Task: estimate the ML-r2SCAN+rVV10 result for Fe66H20B14 glass (1.626 g/cc) (remark: a learned potential made the glass).
Answer: energy of formation ΔEf 0.1 eV per atom